Estimates for ideal, clean interfaces

ML-estimated r2SCAN+rVV10 gives P4/mmm CoPt(001) on R-3m Sb2Te3(0001) (remark: this method failed a lab check: work of separation) a W_sep of 2.23 J m-2.
ML-estimated r2SCAN+rVV10 predicts that cubic sodium bromide (100) with a hexagonal BaAg₅(101̄0) overlayer (remark: this method failed a lab check: work of separation) has a W_sep of 0.4 J m-2.
ML-estimated r2SCAN+rVV10 predicts that osmium(0001) bonded to niobium monoboride (010) (remark: this method has passed no lab check, and failed one on pairs that react) has a W_sep of 5.34 J m-2.
ML-estimated r2SCAN+rVV10 predicts that orthorhombic Sr₃As₄(110) with a rhombohedral nickel subsulfide (101̄1) overlayer (remark: this method failed a lab check: work of separation) has a W_sep of 1.04 J m-2.
ML-estimated r2SCAN+rVV10 predicts that cubic nickel disilicide (110) with a cubic PtAl(110) overlayer has a W_sep of 2.79 J m-2.
ML-estimated r2SCAN+rVV10 predicts that hexagonal beryllium oxide (0001)A with a hexagonal zinc(0001) overlayer (remark: this method failed a lab check: work of separation) has a W_sep of 1.31 J m-2.
ML-estimated r2SCAN+rVV10 gives orthorhombic InGaN₂(010) [wurtzite (10-10)] with a rhombohedral LiPb(112̄0) overlayer (remark: this method failed a lab check: work of separation) a W_sep of 1.5 J m-2.
ML-estimated r2SCAN+rVV10 predicts that P4/mbm V3B2(110) on P31c Ge3N4(10-10) (remark: this method failed a lab check: work of separation) has a W_sep of 5.07 J m-2.
ML-estimated r2SCAN+rVV10 gives cubic TbZn(100) with a cubic TiIr₃(100) overlayer a W_sep of 4.77 J m-2.
ML-estimated r2SCAN+rVV10 gives rhombohedral strontium cyanamide (112̄0) with an orthorhombic palladium monogermanide (111) overlayer (remark: this method failed a lab check: work of separation) a W_sep of 0.95 J m-2.
ML-estimated r2SCAN+rVV10 predicts that cubic potassium zinc fluoride (110) with a tetragonal MnPd(110) overlayer (remark: this method failed a lab check: work of separation) has a W_sep of 0.97 J m-2.
ML-estimated r2SCAN+rVV10 gives P-6m2 MoP(0001) on Fddd TiGe2(010) a W_sep of 4.1 J m-2.
ML-estimated r2SCAN+rVV10 predicts that cubic terbium nitride (100) with a monoclinic arsenic telluride (201) overlayer has a W_sep of 0.57 J m-2.
ML-estimated r2SCAN+rVV10 predicts that copper(001) bonded to TaN-ended tungsten carbide-type tantalum nitride (101̄1) (remark: this method has passed no lab check, and failed one on pairs that react) has a W_sep of 2.83 J m-2.
ML-estimated r2SCAN+rVV10 predicts that orthorhombic BiGaO₃(010) with a cubic LaPt₂(111) overlayer (remark: this method failed a lab check: work of separation) has a W_sep of 3.16 J m-2.
ML-estimated r2SCAN+rVV10 gives tetragonal krypton difluoride (101) with a trigonal titanium ditelluride (0001) overlayer (remark: this method failed a lab check: work of separation) a W_sep of 0.42 J m-2.
ML-estimated r2SCAN+rVV10 gives tetragonal barium hydride bromide (001) with a monoclinic tantalum oxynitride (111̄) overlayer a W_sep of 0.41 J m-2.
ML-estimated r2SCAN+rVV10 gives P6/mmm ScB2(10-11) on Fm-3m Ag(100) a W_sep of 2.25 J m-2.
ML-estimated r2SCAN+rVV10 gives cubic FeCo(110) with a cubic scandium antimonide (100) overlayer a W_sep of 2.41 J m-2.
ML-estimated r2SCAN+rVV10 predicts that Fm-3m Al(100) on F-43m InAs(100) (remark: this method failed a lab check: work of separation) has a W_sep of 1.5 J m-2.
ML-estimated r2SCAN+rVV10 gives P42/mnm CrO2(100) on Pm-3m MgAu(100) a W_sep of 2.77 J m-2.
ML-estimated r2SCAN+rVV10 gives tetragonal trinickel phosphide (110) with a hexagonal zirconium(101̄0) overlayer a W_sep of 3.91 J m-2.
ML-estimated r2SCAN+rVV10 gives cubic MgAu(100) with a cubic TmMg(100) overlayer a W_sep of 2.97 J m-2.
ML-estimated r2SCAN+rVV10 gives cubic FeNi₃(110) with a cubic aluminum(110) overlayer a W_sep of 4.42 J m-2.
ML-estimated r2SCAN+rVV10 gives P4/mbm Hf3Ge2(111) on Pna21 ZnCl2(110) (remark: this method failed a lab check: work of separation) a W_sep of 1.6 J m-2.
ML-estimated r2SCAN+rVV10 gives tetragonal Cu₂HgGeS₄(001) with a hexagonal PtSn(101̄0) overlayer (remark: this method failed a lab check: work of separation) a W_sep of 0.9 J m-2.
ML-estimated r2SCAN+rVV10 gives Pm-3m HfRu(100) on Fm-3m TbTe(100) a W_sep of 2.36 J m-2.
ML-estimated r2SCAN+rVV10 predicts that Cr(110) on TiO2(001) (brookite structure) (remark: this method failed a lab check: a work of adhesion's change between two substrates) has a W_sep of 2.22 J m-2.
ML-estimated r2SCAN+rVV10 gives Pm-3m MgPd(100) on I4/mmm Gd2BiO2(001) a W_sep of 2.82 J m-2.
ML-estimated r2SCAN+rVV10 predicts that tungsten(110) bonded to tin dioxide (101) (remark: this method failed a lab check: a work of adhesion's change between two substrates) has a W_sep of 3.81 J m-2.
ML-estimated r2SCAN+rVV10 gives tetragonal rubidium tetrafluoroaluminate (001) with a cubic trinickel silicide (110) overlayer (remark: this method failed a lab check: work of separation) a W_sep of 0.24 J m-2.
ML-estimated r2SCAN+rVV10 gives cubic zirconium carbide (100) with a cubic Co₂MnAl(110) overlayer a W_sep of 2.96 J m-2.